Values estimated by a neural network for known or invented materials:

Compound; Space group; System; Theory; Remark; Result
Na2MgSiS4; Aea2, orthorhombic; -; ML-r2SCAN meta-GGA; -; average electron effective mass 0.49 m_0
SrSc2P2; Pma2; -; ML-r²SCAN+rVV10; -; estimated bandgap 0.00 eV
cubic BN(110) covered by tetragonal MgF2(101); -; -; ML-r²SCAN+rVV10; this method failed a lab check; ideal work of separation (W_sep) 1.19 J/m2
(211)-oriented V7AgPd24O32 surface; Im-3, cubic; -; ML-r2SCAN meta-GGA; -; surface energy 1.18 J/m2
Zr10Ge5Sb9P6; I4/mmm, tetragonal; -; ML-r2SCAN meta-GGA; -; B_0 110 GPa
VSe2/1L MoTe2 contact; -; -; ML-r²SCAN+rVV10; -; work of separation without relaxation 0.34 J/m2
Rh(110)/1L GaTe contact; -; -; ML-r²SCAN+rVV10; -; work of separation without relaxation 1.67 J/m2
Ag2ZnSiSe3S; Cm; In on Si's site; an ML model of the study of a defect (r²SCAN+rVV10, against HSE06's band edges); further charges may be stable; E_form (mid-gap Fermi level, growth conditions favoring the defect) 0.20 eV
Ba3MoO7; P4/mbm, tetragonal; -; ML-HSE06 + spin-orbit coupling; -; hole effective mass 1.98 m_0
Ba2Pd6GeAs; R-3m, rhombohedral; -; ML-r2SCAN meta-GGA; -; B_0 90 GPa
IrGe in contact with ZnTe(001); -; -; ML-r2SCAN meta-GGA; -; interfacial energy 1.11 J/m2
Zr5Sn; Cmmm, orthorhombic; -; ML-r2SCAN meta-GGA; -; unscreened plasma frequency 2.89 eV
amorphous Sn83In17 oxide; -; -; ML-r²SCAN+rVV10; a learned potential made the glass; elastic modulus (E) 126 GPa
Ca2Nb2O6F; Fd-3m, cubic; -; ML-r2SCAN meta-GGA; -; unscreened plasma frequency 0.96 eV
In0.04Ge0.07P0.07Se0.82 glass; -; -; ML-r²SCAN with HSE06's shift; "a learned potential made the glass; this method failed a lab check"; estimated optical band gap (Tauc) 1.51 eV
RaTiF6; R-3m, rhombohedral; Ti_F center; ML-HSE06 hybrid DFT; further charges may be stable; acceptor ionization energy (0/1−) 6.07 eV
Ca8Cu8AsP7H8O40; P2_12_12_1, orthorhombic; -; ML-r2SCAN meta-GGA; -; estimated bandgap 1.56 eV
KSO3Cl; P-3m1, trigonal; -; ML-r2SCAN meta-GGA; -; optical dielectric constant calculated with r2SCAN 2.24
Ac5TlInS6O; P-1, triclinic; -; ML-HSE06 hybrid DFT; -; estimated bandgap 0.88 eV
monoclinic HfSe3(001) grown on monoclinic La2SiO5(100); -; -; ML-r²SCAN+rVV10 with HSE06 band edges; -; VBO (HfSe3 − La2SiO5) 0.59 eV
(210)-oriented ZrPd surface; Pm-3m, cubic; -; ML-RPBE; -; adsorption energy of atomic hydrogen at the GGA-RPBE level -0.59 eV
amorphous Ge22Sb9Se69; -; -; ML-r²SCAN+D3; a learned potential made the glass; ΔE_form -0.16 eV per atom
La6Ag2Pt2Se9; Fd-3m; at 300 K; ML-r²SCAN+rVV10; -; κ_L (isotopically pure) 0.68 W m⁻¹ K⁻¹
amorphous Zr56Ca32P12 oxide; -; -; ML-r²SCAN+rVV10; a learned potential made the glass; elastic modulus (E) 99 GPa
(131)-oriented KY2AgS4 surface; Cmcm, orthorhombic; -; ML-r²SCAN+rVV10; -; ionization potential (IP) 4.96 eV
(101)-oriented SbAsO3 surface; P2_1/c, monoclinic; -; ML-r²SCAN+rVV10; -; surface energy 0.26 J/m2
YScAu2Si2; P3m1, trigonal; -; ML-r2SCAN meta-GGA; -; B_0 112 GPa
Hf(0001)–Ta2O5(110) interface; -; -; ML-r²SCAN+rVV10 with HSE06 band edges; -; n-type Schottky barrier 0.58 eV
Ta0.44Si0.34La0.16Al0.06O2.11 glass; -; -; ML-r²SCAN with HSE06's shift; "a learned potential made the glass; this method failed a lab check"; estimated optical band gap (Tauc) 5.11 eV
CsGaTeS; C2/c, monoclinic; S_Ga center; ML-r²SCAN+rVV10 with HSE06 band edges; further charges may be stable; (1+/0) CTL above the VBM 0.81 eV
GaAs0.6875P0.3125/AlAs0.75P0.25 on GaAs(110); -; -; ML-HSE06 + spin-orbit coupling; this method failed a lab check; CBO (AlAs0.75P0.25 − GaAs0.6875P0.3125) -0.09 eV
Ba2Nb2WO10; Cmcm, orthorhombic; -; ML-r²SCANh; -; ε_inf 4.41